Output of a DFT surrogate for possibly hypothetical materials (not simulated directly):

- Al4 K1 Na3 S6 [C2/m, monoclinic]: ML-r2SCAN+rVV10 average sound velocity 3.6 km/s
- As1 Ir1 Ta1 Zn1 [I-4m2, tetragonal]: ML-r²SCAN average sound velocity 2.2 km/s
- Pr2W2Si2C [C2/m]: ML-r²SCAN average sound velocity 3.2 km/s
- Ge1 S2 Y1 [P2_1/m, monoclinic]: ML-r2SCAN+rVV10 average sound velocity 3.1 km/s
- Co1 O6 W1 Y1 [P1, triclinic]: ML-r2SCAN+U average sound velocity 3.7 km/s
- K2SrW2O8 [R-3m]: ML-r²SCAN average sound velocity 2.1 km/s
- Ge2 La1 Rh2 [P4/nmm, tetragonal]: ML-r²SCAN average sound velocity 2.6 km/s
- Au8 Ni1 Y2 Zn8 [I4/mmm, tetragonal]: ML-r²SCAN average sound velocity 1.7 km/s
- TaMn2Co9 [P4/mmm]: ML-r²SCAN average sound velocity 3.5 km/s
- Ge1 Nb1 Pd4 [C2/m, monoclinic]: ML-r²SCAN average sound velocity 2.2 km/s
- In2 Mn1 P2 Te2 [C2, monoclinic]: ML-r2SCAN+rVV10 average sound velocity 2.1 km/s
- Eu1 Ge2 Ir1 [Cmcm, orthorhombic]: ML-r²SCAN average sound velocity 2.0 km/s
- N1 Sc1 Zr6 [P-1, triclinic]: ML-r²SCAN average sound velocity 3.3 km/s
- Cs1 Lu1 S2 [R-3m, rhombohedral]: ML-r2SCAN+rVV10 average sound velocity 2.6 km/s
- As1 Mg5 Ru6 [Immm, orthorhombic]: ML-r²SCAN average sound velocity 3.4 km/s
- Al4 Ca1 Cr1 Ni2 Y2 [R3, rhombohedral]: ML-r²SCAN average sound velocity 3.6 km/s
- Br3 Li1 Rb2 [Pnma, orthorhombic]: ML-r2SCAN+rVV10 average sound velocity 1.7 km/s
- F1 Fe1 N1 O3 [P2_1/m, monoclinic]: ML-r2SCAN+U average sound velocity 2.8 km/s
- Cr2 Mn11 Si6 [P4, tetragonal]: ML-r²SCAN average sound velocity 4.3 km/s
- Cl1 H3 Sr2 [P-3m1, trigonal]: ML-r²SCAN average sound velocity 3.0 km/s
- Zr3Sc9Ga4C4N4 [I-4m2]: ML-r²SCAN average sound velocity 5.1 km/s
- Pt8 Rh3 Sc4 [R3m, rhombohedral]: ML-r²SCAN average sound velocity 2.7 km/s
- Co1 Cr1 O3 [R-3, rhombohedral]: ML-r2SCAN+U average sound velocity 5.5 km/s
- Ag9 Cd1 In2 [P4/mmm, tetragonal]: ML-r²SCAN average sound velocity 1.7 km/s
- Cu1 In2 Y1 [P4/mmm, tetragonal]: ML-r²SCAN average sound velocity 2.6 km/s
- Nd1 O6 Ta1 Ti1 [Amm2, orthorhombic]: ML-r²SCAN average sound velocity 3.8 km/s
- Hf1 N4 Zr4 [Fm-3m, cubic]: ML-r²SCAN average sound velocity 4.1 km/s
- Mg2Zn6Pd3PtAu6 [P-31c]: ML-r²SCAN average sound velocity 1.8 km/s
- Be12 O27 V8 [P-1, triclinic]: ML-r2SCAN+U average sound velocity 5.9 km/s
- Bi3 Cl1 O4 [P2/c, monoclinic]: ML-r²SCAN average sound velocity 1.7 km/s
- Al8 Co2 Mg1 [C2/m, monoclinic]: ML-r²SCAN average sound velocity 4.5 km/s
- Ba2CaSnS4 [R3]: ML-r2SCAN+rVV10 average sound velocity 2.7 km/s